Estimated by a model fitted to DFT

Task: estimate the ML-estimated r²SCAN+rVV10 result for cubic LaB6 (111) grown on trigonal HfSe2 (0001) (remark: this method failed a lab check: work of separation).
Answer: work of separation 0.4 J/m²

Task: estimate the ML-estimated r²SCAN+rVV10 result for rhombohedral Ni3S2 (10-11) grown on orthorhombic SrSn (111).
Answer: work of separation 1.2 J/m²

Task: estimate the ML-estimated r²SCAN+rVV10 result for Fd-3m LuIr2(100) on F-43m CuCl(100) (remark: this method failed a lab check: work of separation).
Answer: work of separation 2.9 J/m²

Task: estimate the ML-estimated r²SCAN+rVV10 result for perovskite GdScO3 (100) grown on orthorhombic LaFeO3 (100).
Answer: work of separation 3.1 J/m²